Surrogate-model predictions

At the surrogate r2SCAN level, Cl hopping via vacancies in SiC (P63mc) (4H, on C's site, paired with a vacancy of C, charge -2) shows a migration enthalpy of 3.76 eV.